Surrogate-model predictions

P4₂/n Nb₃Si(100) grown on P2₁2₁2 Pd₇Se₄(100) by surrogate r²SCAN+rVV10 -> work of separation 4.19 J m-2
P-6m2 WN(10-10) on Fm-3m ZrN(100) by surrogate r²SCAN+rVV10 -> work of separation 2.44 J m-2
Fd-3m YNi2(100) on Pm-3m VRh3(100) by surrogate r²SCAN+rVV10 -> work of separation 4 J m-2
Pnma Ni₂Si(001) grown on C2/m NbTe₂(20-1) by surrogate r²SCAN+rVV10 -> work of separation 1.31 J m-2
P6₃/mmc Hf₃Al₃C₅(0001) grown on Pa-3 RuTe₂(111) by surrogate r²SCAN+rVV10 (remark: this method failed a lab check: work of separation) -> work of separation 2.01 J m-2
R-3m KErTe₂(10-14) grown on P4₂/mnm SnO₂(110) by surrogate r²SCAN+rVV10 -> work of separation 0.91 J m-2
Fm-3m LiH(100) grown on P-3m1 MgBe₂N₂(10-11) by surrogate r²SCAN+rVV10 -> work of separation 1.08 J m-2
Fm-3m K₂S(110) grown on Pnma Ca₃SiO(001) by surrogate r²SCAN+rVV10 -> work of separation 0.66 J m-2
P4/mmm NbRu(101) on I4/mmm MoSi2(101) by surrogate r²SCAN+rVV10 -> work of separation 4.43 J m-2
Ir(111)/rock salt-type MgO(110) by surrogate r²SCAN+rVV10 (remark: this method failed a lab check: a work of adhesion's change between two substrates) -> work of separation 2.16 J m-2
Fm-3m LaS(100) grown on C2/m TaSb₂(20-1) by surrogate r²SCAN+rVV10 -> work of separation 1.54 J m-2
I4/m Nb₄N₅(001) grown on I4/m Nb₅Se₄(110) by surrogate r²SCAN+rVV10 -> work of separation 1.42 J m-2